ML estimates for real and hypothetical materials

Task: estimate the ML-r2SCAN+SOC result for C14H16Cl2O2 (P21, No. 4).
Answer: magnitude of the conduction-band spin splitting 0.0 meV

Task: estimate the ML-r2SCAN+SOC result for Sc2Zn3N4 (R-3m, No. 166).
Answer: magnitude of the conduction-band spin splitting 0.0 meV

Task: estimate the ML-r2SCAN+SOC result for AuCaBaP (P21/m, No. 11).
Answer: magnitude of the conduction-band spin splitting 0.0 meV

Q: What does ML-r2SCAN+SOC give for Hf2H5N4O3PZn (P21/c, No. 14)?
A: The magnitude of the conduction-band spin splitting is 0.0 meV.

Q: What does ML-r2SCAN+SOC give for Fr2AgSbCl6 (Fm-3m)?
A: The magnitude of the conduction-band spin splitting is 0.0 meV.

Task: estimate the ML-r2SCAN+SOC result for FrCs2Cu3Sb2 (R-3m).
Answer: magnitude of the conduction-band spin splitting 0.0 meV

Task: estimate the ML-r2SCAN+SOC result for NbTi2Ca7N9 (P21/m, No. 11).
Answer: magnitude of the conduction-band spin splitting 0.0 meV

Task: estimate the ML-r2SCAN+SOC result for C13H13F2IN2 (P-1).
Answer: magnitude of the conduction-band spin splitting 0.0 meV

Q: What does ML-r2SCAN+SOC give for Ga2Sr3N4 (Pnnm, No. 58)?
A: The magnitude of the conduction-band spin splitting is 0.0 meV.

Task: estimate the ML-r2SCAN+SOC result for TcP4PbBrO10 (P21/c, No. 14).
Answer: magnitude of the conduction-band spin splitting 0.0 meV

Task: estimate the ML-r2SCAN+SOC result for Ce2N2Se (I4/mmm, No. 139).
Answer: magnitude of the conduction-band spin splitting 0.0 meV

Task: estimate the ML-r2SCAN+SOC result for BiMg2Rb2As (P4mm, No. 99).
Answer: magnitude of the conduction-band spin splitting 0.1 meV